Neural-network predictions for possibly hypothetical materials (not simulated directly):

ML-r²SCAN+rVV10 with HSE06 band edges gives a RbAu(110)/ferroelectric orthorhombic HfO2(210) heterostructure a VBM of RbAu relative to HfO2 of 3.10 eV.
ML-r²SCAN+rVV10 with HSE06 band edges predicts that a CdAs2O6(10-11)/SiC(110) (F-43m) heterostructure has a VBM of CdAs2O6 relative to SiC of -2.36 eV.
ML-r²SCAN+rVV10 with HSE06 band edges gives a BAs(110)/cubic GeTe(110) heterostructure a VBM of BAs relative to GeTe of -0.47 eV.
ML-r²SCAN+rVV10 with HSE06 band edges predicts that a cubic ZnS(110)/hexagonal MoTe2(0001) heterostructure has a VBM of ZnS relative to MoTe2 of -1.56 eV.
ML-r²SCAN+rVV10 with HSE06 band edges predicts that a CsBr(110)/RbI(100) heterostructure has a VBM of CsBr relative to RbI of -0.39 eV.
ML-r²SCAN+rVV10 with HSE06 band edges predicts that a KAuO2(010)/MoSe2(0001) heterostructure has a VBM of KAuO2 relative to MoSe2 of 0.21 eV.
ML-r²SCAN+rVV10 with HSE06 band edges gives a Zr3GeO8(001)/TiO2(100) (P42/mnm) heterostructure, fit 2 a VBM of Zr3GeO8 relative to TiO2 of -0.77 eV.
ML-r²SCAN+rVV10 with HSE06 band edges gives an YScO3(100)/B6O(10-11) heterostructure a VBM of YScO3 relative to B6O of -2.32 eV.
ML-r²SCAN+rVV10 with HSE06 band edges gives a CaSe(100)/YOF(0001) heterostructure a VBM of CaSe relative to YOF of 2.96 eV.
ML-r²SCAN+rVV10 with HSE06 band edges gives a MgI2(0001)/Bi2O3(010) heterostructure, fit 2 a VBM of MgI2 relative to Bi2O3 of -1.05 eV.
ML-r²SCAN+rVV10 with HSE06 band edges gives a RbTbSe2(10-14)/LaLuO3(001) heterostructure (remark: 4f levels left out) a VBM of RbTbSe2 relative to LaLuO3 of 1.32 eV.
ML-r²SCAN+rVV10 with HSE06 band edges predicts that a SrTiO3(100)/monoclinic BiVO4(11-1) heterostructure has a VBM of SrTiO3 relative to BiVO4 of -0.23 eV.
ML-r²SCAN+rVV10 with HSE06 band edges predicts that P212121 Ag2SiO3(001) on Fm-3m BaF2(110) has a VBM of Ag2SiO3 relative to BaF2 of 3.53 eV.
ML-r²SCAN+rVV10 with HSE06 band edges gives a Ga2AsP(100) [zincblende (110)]/Si(100) heterostructure a VBM of Ga2AsP relative to Si of -0.13 eV.
ML-r²SCAN+rVV10 with HSE06 band edges gives P63mc PbI2(0001) on P63mc GaN(11-20) a VBM of PbI2 relative to GaN of -0.39 eV.
ML-r²SCAN+rVV10 with HSE06 band edges predicts that a CaPdF6(01-12)/Sr2NI(10-14) heterostructure, fit 2 has a VBM of CaPdF6 relative to Sr2NI of -3.11 eV.
ML-r²SCAN+rVV10 with HSE06 band edges gives a NiO(100)/Cu2ZnSnS4(001) heterostructure a VBM of NiO relative to Cu2ZnSnS4 of -1.15 eV.
ML-r²SCAN+rVV10 with HSE06 band edges predicts that a SrMg2Sb2(0001)/SrP(10-10) heterostructure has a VBM of SrMg2Sb2 relative to SrP of -0.05 eV.
ML-r²SCAN+rVV10 with HSE06 band edges predicts that a LaSF(001)/RbDyO2(10-14) heterostructure, fit 2 (remark: 4f levels left out) has a VBM of LaSF relative to RbDyO2 of -0.19 eV.
ML-r²SCAN+rVV10 with HSE06 band edges predicts that C2/m In2Si2O7(010) on P63mc CdSe(10-10) has a VBM of In2Si2O7 relative to CdSe of -2.19 eV.
ML-r²SCAN+rVV10 with HSE06 band edges gives F-43m AlSb(111)B on R-3m RbHoSe2(0001) (remark: 4f levels left out) a VBM of AlSb relative to RbHoSe2 of 0.19 eV.
ML-r²SCAN+rVV10 with HSE06 band edges gives a KCl(100)/WSe2(0001) heterostructure a VBM of KCl relative to WSe2 of -2.20 eV.
ML-r²SCAN+rVV10 with HSE06 band edges predicts that a MgWO4(110)/SiO2(101) (P41212) heterostructure has a VBM of MgWO4 relative to SiO2 of 0.11 eV.
ML-r²SCAN+rVV10 with HSE06 band edges predicts that a LiF(100)/AlF3(01-12) heterostructure has a VBM of LiF relative to AlF3 of 2.35 eV.
ML-r²SCAN+rVV10 with HSE06 band edges gives C2/c YNbO4(010) on Cmc21 Bi2SiO5(100) a VBM of YNbO4 relative to Bi2SiO5 of -0.51 eV.
ML-r²SCAN+rVV10 with HSE06 band edges predicts that a Cu3TaS4(100)/PbSb2O6(10-12) heterostructure has a VBM of Cu3TaS4 relative to PbSb2O6 of 1.52 eV.
ML-r²SCAN+rVV10 with HSE06 band edges gives R-3 MnTiO3(0001) on Immm Rb2PtS2(011) a VBM of MnTiO3 relative to Rb2PtS2 of -0.93 eV.
ML-r²SCAN+rVV10 with HSE06 band edges predicts that a PdSe2(001)/SrTiO3(110) heterostructure has a VBM of PdSe2 relative to SrTiO3 of 2.01 eV.
ML-r²SCAN+rVV10 with HSE06 band edges predicts that Cmc21 Ag5SbS4(110) on Pnnm InS(010) has a VBM of Ag5SbS4 relative to InS of 0.20 eV.
ML-r²SCAN+rVV10 with HSE06 band edges predicts that a CaF2(110)/tetragonal BaTiO3(100) heterostructure, fit 3 has a VBM of CaF2 relative to BaTiO3 of -2.71 eV.
ML-r²SCAN+rVV10 with HSE06 band edges gives R-3c IrF3(10-14) on P63/mmc AgAlO2(10-10) a VBM of IrF3 relative to AgAlO2 of 0.64 eV.
ML-r²SCAN+rVV10 with HSE06 band edges gives P63mc BeO(0001)B on P4/nmm LaOF(100), fit 2 a VBM of BeO relative to LaOF of -0.94 eV.